Output of a DFT surrogate for known or invented materials (not simulated directly).

| compound | symmetry | functional | shear modulus [GPa] |
|---|---|---|---|
| calcium manganese selenide Ca2MnSe3 | Pnma | ML-r2SCAN | 24.1 |
| SrLa2Bi2 | P4/mbm | ML-PBEsol | 27.7 |
| La3AsP2 | I4/mmm | ML-r²SCAN+rVV10 | 46.8 |
| scandium gold germanide Sc2AuGe2 | P4/mbm | ML-r2SCAN | 58 |
| Zr3NbTi4 | C2/m | ML-r2SCAN | 32.1 |
| Tl5In | C2/m | ML-r²SCAN+rVV10 | 6.8 |
| Pt5AsSe3 | P2_1 | ML-r²SCAN+rVV10 | 50 |
| La2NiRh3 | R-3m | ML-r2SCAN | 39.1 |